Predictions of a model fitted to DFT for real and hypothetical materials:

ML-r2SCAN+rVV10 run on amorphous 64Ta2O5-24.6WO3-11.4P2O5 (mol%) (remark: a learned potential made the glass) finished: density = 6.41 g/cm³